Note: every value here is a machine-learned estimate of the named method's result; none was calculated or measured. Some random noise has been added.

What does ML-HSE06 give for the neutral-state binding energy of the 1NN complex of one Se atom in place of a host O atom with one Au atom in an interstitial position in GeO2 (P42/mnm)? 0.2 eV.
Based on ML-HSE06, the trapping energy (energy released when the neutral cluster binds one more neutral interstitial) for an extra Ru atom between lattice sites trapped by a cluster of two Te substituted next to a vacancy in germanium is estimated at 2.3 eV.
[ML-HSE06] The neutral binding energy (referenced to the two isolated neutral defects, positive if pairing is favoured) for the 1NN complex of C substituting for O with the Cu_i defect in litharge-type SnO is 1.05 eV.
Note on an added Zr atom on top of the layer immediately neighbouring the V_Te defect in monolayer MoTe2: complex binding energy (sum of the two neutral formation energies minus that of the neutral pair) with ML-HSE06 is 1.39 eV.
The ML-r2SCAN result for the interfacial work of separation (both surfaces relaxed, impurity retained by the one that binds it more strongly) of Os(0001) bonded to C-ended WC(0001) (tungsten carbide structure) with an amount of Cl equivalent to 1/4 ML in between (remark: not checked against measurements) is about 1.8 J/m².
For a system consisting of a defect pair in fluorite CaF2 with the Al-on-Ca substitution next to the Hf-on-Ca substitution, the ML-HSE06 defect-pair binding energy (all species neutral, positive for attraction) is about 0.2 eV.
For the interface segregation energy for Ge on a host lattice site placed at the CuAl (relaxed from COD 9017528)-on-Si(111) interface (remark: an idealized interface), the ML-r2SCAN value is about 0.2 eV.
In the ML-HSE06 description of the defect in silicon made by adding Ti at an interstitial site to a vacancy whose nearest neighbours include four Zn, the interstitial binding energy (relative to the existing neutral cluster and a distant neutral interstitial, positive if bound) is 1.7 eV.
The value we adopt for the ML-r2SCAN+rVV10 relaxed separation work of Pd(111) on ZrO2(001) (tetragonal zirconia structure) with N at 2.6 atoms per nm² where the two meet (remark: this method failed a lab check: a work of adhesion's change between two substrates) is 0.66 J/m².
The ML-HSE06 prediction for the neutral binding energy (referenced to the two isolated neutral defects, positive if pairing is favoured) of a single Sc interstitial and Cr occupying one Si site in adjacent positions in the silicon lattice is 2.4 eV.
As for the Mo(110)/TaN-ended ε-Fe2N-type Ta2N(11-21) interface after the addition of 7.8 atoms/nm² of B (remark: not checked against measurements), the separation energy per unit area (after relaxation, impurity kept on the side that minimizes the energy) with ML-r2SCAN comes out at about 4.73 J/m².
